Surrogate-model predictions

P41212 Ti5Si4(001) on Pm-3m YPd3(100) / surrogate r²SCAN+rVV10 / interface separation energy 4.14 J/m²
Re(0001)/Ag2O(110) junction / surrogate r²SCAN+rVV10 (remark: this method failed a lab check: work of separation) / interface separation energy 3.38 J/m²
CuAl2(101)/HgIn(01-12) junction / surrogate r²SCAN+rVV10 / interface separation energy 1.47 J/m²
MnPd(101)/cubic TaN(100) junction / surrogate r²SCAN+rVV10 / interface separation energy 2.39 J/m²
ThTe(110)/Ir2Si(100) junction / surrogate r²SCAN+rVV10 / interface separation energy 3.85 J/m²
R-3m HgIn(10-14) on F-43m AlSb(110) / surrogate r²SCAN+rVV10 (remark: this method failed a lab check: work of separation) / interface separation energy 0.95 J/m²
Fm-3m Pb(100) on P63mc CdSe(10-10) / surrogate r²SCAN+rVV10 (remark: this method failed a lab check: work of separation) / interface separation energy 0.49 J/m²
A15 W(110)/Sc3InN(110) junction / surrogate r²SCAN+rVV10 / interface separation energy 3.45 J/m²
Ir(110)/tetragonal YSi2(001) junction / surrogate r²SCAN+rVV10 / interface separation energy 5.23 J/m²
Pd4Se(001)/Ba2ZnN2(001) junction / surrogate r²SCAN+rVV10 (remark: this method failed a lab check: work of separation) / interface separation energy 1.79 J/m²
R-3m As(0001) on Fm-3m YH2(111) / surrogate r²SCAN+rVV10 / interface separation energy 0.98 J/m²
Ta2C(0001)/MgB2(10-11) junction / surrogate r²SCAN+rVV10 / interface separation energy 4.29 J/m²
Fe(110)/Pd4Se(100) junction / surrogate r²SCAN+rVV10 / interface separation energy 3.75 J/m²
Pm-3m SrZrO3(100) on P63/mmc YSF(10-10) / surrogate r²SCAN+rVV10 / interface separation energy 0.73 J/m²
CdCl2(0001)/GeSb2Te4(0001) junction / surrogate r²SCAN+rVV10 / interface separation energy 0.2 J/m²
Bi(0001) on CaO(001) (rock salt structure) / surrogate r²SCAN+rVV10 (remark: this method failed a lab check: a work of adhesion's change between two substrates) / work of interfacial separation per unit area 0.4 J/m²
Mo2B(101)/ZrSi2(001) junction / surrogate r²SCAN+rVV10 / interface separation energy 3.97 J/m²
Hf5Si3(10-10)/NbAu2(10-10) junction / surrogate r²SCAN+rVV10 / interface separation energy 4.44 J/m²
P-3c1 Mg4Ta2O9(0001) on P3121 BeF2(10-10) / surrogate r²SCAN+rVV10 / interface separation energy 1.32 J/m²
CuInS2(101)/SrGd2O4(001) junction / surrogate r²SCAN+rVV10 / interface separation energy 0.76 J/m²
Mo3Ge(100)/SrZn2P2(0001) junction / surrogate r²SCAN+rVV10 (remark: this method failed a lab check: work of separation) / interface separation energy 2.33 J/m²
Mo2C(111)/BaSnF6(11-20) junction / surrogate r²SCAN+rVV10 (remark: this method failed a lab check: work of separation) / interface separation energy 0.78 J/m²
Ag(110)/ThCl4(100) junction / surrogate r²SCAN+rVV10 (remark: this method failed a lab check: work of separation) / interface separation energy 0.27 J/m²
Pnma Nb2C(100) on F-43m CuI(100) / surrogate r²SCAN+rVV10 (remark: this method failed a lab check: work of separation) / interface separation energy 1.95 J/m²